Predictions of a model fitted to DFT for real and hypothetical materials (not first-principles results).

monoclinic Cs3Zr2P5S18 (No. 9) was studied in ML-r2SCAN+rVV10, where its shear modulus equals 7.7 GPa. The (100) surface of YGaO3 (C2/m) was studied in ML-r²SCAN, where its ionization potential equals 6.51 eV. Within ML-r2SCAN+rVV10, amorphous Zn80Sn13Al7 oxide (remark: a learned potential made the glass) is found to have a formation energy of -1.72 eV/atom. SrCuSe2 (P4/nmm) was studied in ML-r2SCAN+rVV10, where its shear modulus equals 23.0 GPa. Within ML-r2SCAN on a learned potential's paths, interstitial Zn diffusion in hexagonal Zr2Zn3GeN3 (No. 194) (path: the easiest) is found to have a migration barrier of 0.34 eV. Within ML-HSE06 + SOC, the In0.0625Al0.8125Ga0.125As0.9375Sb0.0625/GaAsP (P fraction 0.5) heterojunction grown on Al0.9375Ga0.0625As(001) (remark: this method failed a lab check) is found to have an electron barrier from the first layer into the second of 0.08 eV. Within ML-r2SCAN+rVV10, amorphous Zr71La21Sc8 oxide (remark: a learned potential made the glass) is found to have a formation energy of -3.72 eV/atom. The (010) surface of Cu2GeS3 (Fdd2) was studied in ML-r²SCAN, where its ionization potential equals 5.22 eV. amorphous tin-arsenic-tellurium (18 at.% Sn, 49 at.% As and 33 at.% Te) was studied in ML-r²SCAN (remark: a learned potential made the glass), where its static dielectric constant equals 31.6. orthorhombic CsSr4(YO3)3 (No. 62) was studied in ML-r²SCAN, where its electron effective mass equals 0.66 m_e. RbZnBr3 (Pm-3m) was studied in ML-HSE, where its predicted band gap equals 1.82 eV. Within ML-r²SCAN, a (010) slab of monoclinic Si(SO3)2 (No. 14) (from the bulk band edges) is found to have an ionization potential of 9.77 eV. Within ML-r²SCAN, amorphous SiO2/HfO2 with an oxide layer of 50% B and 50% Yb (remark: a learned potential made the glass; this method failed a lab check; the HfO2 is largely crystalline) is found to have a threshold shift of -0.196 V. triclinic Si4H10N16O8 (No. 2) was studied in ML-r2SCAN+rVV10, where its hole mass equals 10.4 m_e. orthorhombic MgIrZn (No. 74) was studied in ML-r²SCAN, where its plasma frequency equals 4.63 eV. Ag3Sn(100) (Pmmn)/Sr3Ti2O7(001) (I4/mmm) was studied in ML-r2SCAN+rVV10 with HSE06 band edges (remark: this method failed a lab check), where its electron barrier equals 0.95 eV.